Estimates for ideal, clean interfaces

| formula | theory | remark | interfacial work of separation [J/m²] |
|---|---|---|---|
| Mo(110)/CuAlS2(110) interface | estimated r2SCAN+rVV10 | this method failed a lab check: work of separation | 2.19 |